Estimated by a model fitted to DFT

Calculations on Cu(100) on a Cs₂PbCl₆(111) substrate with estimated r2SCAN+rVV10 (remark: this method failed a lab check: work of separation) yield a work of separation of 1.5 J/m².
Calculations on Cu₃NbSe₄(100) on a BaSnO₃(100) substrate with estimated r2SCAN+rVV10 yield a work of separation of 0.9 J/m².
With estimated r2SCAN+rVV10, we obtain for IrF₃(101̄1) on an AlF₃(011̄2) substrate a work of separation of 0.3 J/m².
Calculations on P-6m2 ZrTe(11-20) on P63/mmc Zr2InN(10-10) with estimated r2SCAN+rVV10 yield a work of separation of 1.3 J/m².
Calculations on Im-3m Mo(110) on R-3m Cs2O(10-14) with estimated r2SCAN+rVV10 (remark: this method failed a lab check: work of separation) yield a work of separation of 0.6 J/m².
With estimated r2SCAN+rVV10, we obtain for Ni₃B(001) on a Po(100) substrate a work of separation of 2 J/m².
With estimated r2SCAN+rVV10, we obtain for a Sb(0001) coating on β-YF3-structured YF₃(001) (remark: this method failed a lab check: a work of adhesion's change between two substrates) a work of separation of 0.3 J/m².
Calculations on KBr(100) on a Ba₂ZrS₄(001) substrate with estimated r2SCAN+rVV10 yield a work of separation of 0.3 J/m².
With estimated r2SCAN+rVV10, we obtain for Y(0001) on Si-ended W5Si3(110) (W5Si3 structure) (remark: this method has passed no lab check, and failed one on pairs that react) a work of separation of 3.1 J/m².
Calculations on HfSi(210) on a rhombohedral GeTe(112̄0) substrate with estimated r2SCAN+rVV10 (remark: this method failed a lab check: work of separation) yield a work of separation of 1.3 J/m².
With estimated r2SCAN+rVV10, we obtain for Y₅Ge₃(0001) on a GaGeTe(0001) substrate (remark: this method failed a lab check: work of separation) a work of separation of 1 J/m².
Calculations on PrMg(100) on a Ti₄O₅(101) substrate with estimated r2SCAN+rVV10 yield a work of separation of 2.9 J/m².
With estimated r2SCAN+rVV10, we obtain for Hf₅Ge₃(101̄0) on a LaTaO₄(001) substrate (remark: this method failed a lab check: work of separation) a work of separation of 2 J/m².
Calculations on HfTe₅(010) on a PtSn(101̄1) substrate with estimated r2SCAN+rVV10 yield a work of separation of 1 J/m².
With estimated r2SCAN+rVV10, we obtain for TiSi(001) on a SiC₂N₄(110) substrate (remark: this method failed a lab check: work of separation) a work of separation of 0.7 J/m².
With estimated r2SCAN+rVV10, we obtain for CaCd₂P₂(0001) on a CaMg₂Bi₂(0001) substrate a work of separation of 1 J/m².